A fitted model's guesses for known or invented materials (not calculations)

At the ML-r²SCAN level, Y20Zn3As4Pd8Ru15 (R3, #146) shows a bulk modulus (K) of 115 GPa.
According to ML-r²SCAN, Er6Ti23 (Fm-3m, #225) has a bulk modulus (K) of 84 GPa.
At the ML-r²SCAN level, Mg6InAl (P4/mmm, #123) shows a bulk modulus (K) of 46 GPa.
At the ML-r²SCAN level, YNi2Pt2B (P4/mmm, #123) shows a bulk modulus (K) of 192 GPa.
According to ML-r2SCAN+rVV10, C20H28CdNa2O26 (C2/m, #12) has a bulk modulus (K) of 19 GPa.
According to ML-r²SCAN, IrBi2 (Pa-3) has a bulk modulus (K) of 104 GPa.
According to ML-r2SCAN+rVV10, Ti2CdGe3Te8 (Pmn2_1, #31) has a bulk modulus (K) of 31 GPa.
At the ML-r²SCAN level, U2Ru3P (R-3m, #166) shows a bulk modulus (K) of 198 GPa.
According to ML-r2SCAN+rVV10, Ba2CuZrS5 (Cmc2_1, #36) has a bulk modulus (K) of 48 GPa.
According to ML-r²SCAN, GdSNi4 (F-43m, #216) has a bulk modulus (K) of 149 GPa.
According to ML-r²SCAN, MgNiPdIn5 (R3m, #160) has a bulk modulus (K) of 71 GPa.
According to ML-r²SCAN, SnPdSb4 (P2/m, #10) has a bulk modulus (K) of 63 GPa.